Surrogate-model predictions

[estimated r2SCAN+rVV10] Pmmm KAuO2(011) on Pnna BiNbO4(010): work of separation = 0.5 J/m²